Machine-learning estimates, not calculations

{"compound": "monoclinic Ga2O3", "system": "chlorine atom occupying an oxygen site paired with molybdenum on the gallium site", "method": "estimated HSE06", "remark": "shallow levels aren't counted", "+4/+3 ionization level above the VBM [eV]": 1.02}
{"compound": "ZnO", "system": "H_int(-1), wurtzite", "method": "ML-predicted r2SCAN", "migration barrier [eV]": 1.02}
{"compound": "C", "space_group": "Fd-3m", "system": "S on C's site next to interstitial Cl", "method": "estimated HSE06", "energy lowering upon pairing, S_C(0) + Cl_i(0) → S_C–Cl_i(0) [eV]": 2.31}
{"compound": "θ-Al2O3", "system": "nearest-neighbor pair of interstitial Li and Ti replacing an Al atom", "method": "surrogate HSE06", "pair binding energy at total charge 0 [eV]": 1.11}
{"compound": "crystalline InGaZnO4, with Ga and Zn ordered in rows", "system": "nearest-neighbor pair of tantalum at a gallium site and arsenic on the indium site", "method": "ML-predicted HSE06", "binding energy (positive if they attract) (As_In(0) + Ta_Ga(+2) → As_In–Ta_Ga(+2)) [eV]": 0.31}
{"compound": "monoclinic HfO2", "system": "nearest-neighbor pair of interstitial N and a F_i interstitial", "method": "estimated HSE06", "remark": "shallow levels aren't counted", "+2/+1 thermodynamic level (from VBM) [eV]": 1.44}
{"compound": "4H-SiC", "system": "single Ga atom replacing Si and Cu on the C sublattice on neighbouring sites", "method": "estimated HSE06", "binding energy (positive if they attract) (Cu_C(0) + Ga_Si(-1) → Cu_C–Ga_Si(-1)) [eV]": 0.51}
{"compound": "quartz-type GeO2", "system": "sodium atom occupying a germanium site paired with substitutional zinc on the germanium sublattice", "method": "estimated HSE06", "binding energy (attraction positive) for Na_Ge(-3) + Zn_Ge(-2) → Na_Ge–Zn_Ge(-5) [eV]": -2.64}
{"compound": "zinc-blende GaAs", "system": "interstitial N next to interstitial O", "method": "ML-predicted HSE06", "remark": "shallow levels aren't counted", "(+1/0) level measured from the valence band maximum [eV]": 0.61}
{"compound": "quartz (SiO2)", "space_group": "P3221", "system": "V_Si-N_i pair", "method": "surrogate HSE06", "remark": "shallow levels aren't counted", "thermodynamic 0/-1 level above the valence band [eV]": 3.15}
{"compound": "ZrO2", "space_group": "P21/c", "system": "vacancy-mediated I diffusion, monoclinic, on O's site, paired with a vacancy of O, charge +1", "method": "ML-estimated r2SCAN", "migration barrier [eV]": 2.83}
{"compound": "wurtzite GaN", "system": "C_N-Lu_Ga complex", "method": "estimated HSE06", "binding energy of the complex formed via C_N(0) + Lu_Ga(0) → C_N–Lu_Ga(0) [eV]": 0.16}
{"compound": "wurtzite AlN", "system": "first-neighbour pair formed by a vacant Al site and substitutional Sr on the Al site", "method": "surrogate HSE06", "remark": "shallow levels aren't counted", "-2/-3 charge-state transition energy above the VBM [eV]": 2.9}
{"compound": "bulk hexagonal BN", "system": "Cd_B-Ti_B complex", "method": "ML-predicted HSE06", "binding energy (positive if they attract) (Cd_B(-1) + Ti_B(-1) → Cd_B–Ti_B(-2)) [eV]": -0.13}
{"compound": "bulk 2H-WSe2", "system": "S_Se-Si_W pair", "method": "surrogate HSE06", "charge-conserving binding energy for S_Se(0) + Si_W(-2) → S_Se–Si_W(-2) [eV]": 0.03}
{"compound": "Hf0.5Zr0.5O2 in hafnia's polar orthorhombic form, with Hf and Zr in alternate (001) planes", "system": "Ag on Zr's site next to Si on Hf's site", "method": "ML-predicted HSE06", "remark": "shallow levels aren't counted", "thermodynamic +1/0 level above the valence band [eV]": 0.68}
{"compound": "zinc-blende GaP", "system": "Mg on Ga's site next to interstitial F", "method": "ML-HSE06", "association energy for Mg_Ga(-1) + F_i(+1) → Mg_Ga–F_i(0) [eV]": 0.89}
{"compound": "orthorhombic Si2N2O", "system": "substitutional As on the N site immediately neighbouring a vacant Si site", "method": "ML-predicted HSE06", "remark": "shallow levels aren't counted", "E_C − ε(-3/-4) [eV]": 1.22}
{"compound": "anatase TiO2", "system": "one C atom in an interstitial position with Si substituting for Ti as its nearest neighbour", "method": "estimated HSE06", "binding energy (positive if they attract) (between neutral defects) [eV]": 0.85}
{"compound": "zinc-blende ZnSe", "system": "nearest-neighbor pair of substitutional indium on the zinc sublattice and copper substituting for zinc", "method": "estimated HSE06", "binding energy for all-neutral constituents [eV]": 2.32}
{"compound": "Y2O3", "space_group": "Ia-3", "system": "interstitial N diffusion, bixbyite, charge +3", "method": "surrogate r2SCAN", "hopping barrier for long-range diffusion [eV]": 1.34}
{"compound": "bixbyite In2O3", "space_group": "Ia-3", "system": "1NN complex of Ti occupying one In site with the Ti_In substitutional defect", "method": "ML-HSE06", "binding energy for all-neutral constituents [eV]": -0.25}
{"compound": "rutile SnO2", "system": "Ge_Sn-Ta_Sn complex", "method": "ML-predicted HSE06", "energy lowering upon pairing, Ge_Sn(0) + Ta_Sn(+1) → Ge_Sn–Ta_Sn(+1) [eV]": 0.07}
{"compound": "2H-MoS2", "system": "Cl_S-S_i pair", "method": "ML-predicted HSE06", "binding energy (positive if they attract) (Cl_S(+1) + S_i(0) → Cl_S–S_i(+1)) [eV]": 0.37}